Within an ML model of a dielectric-dependent hybrid + spin-orbit coupling, the β-Al0.75Ga1.25O3/β-Al0.5In0.5GaO3 interface grown on β-Al0.75In0.25GaO3(001) (remark: this method failed a lab check) is found to have a conduction band discontinuity ΔE_c (positive if higher in β-Al0.5In0.5GaO3) of -0.65 eV.